# Estimates from a network trained on simulations for possibly hypothetical materials (not first-principles results)

crystal	symmetry	functional	result
trigonal Ca5Ta4O15	P-3c1	ML-r2SCAN meta-GGA	electron mass (in the ab plane) 1.48 m_e
orthorhombic AgPd2WP4	Fmm2	ML-r2SCAN meta-GGA	interband ε2 (3 eV) 14.6
CuNiAg2PdSe6	P3m1	ML-r2SCAN meta-GGA	net moment 0.001 μB per atom
tetragonal V6InPd	I4	ML-r2SCAN meta-GGA	bulk over shear modulus 2.14